Al2Cu3Ni2P4 in P42/mcm by ML-DFT (r2SCAN) → Debye temp. 408 K
V4BaF12 in I4/mmm by ML-r²SCAN+U → Debye temp. 409 K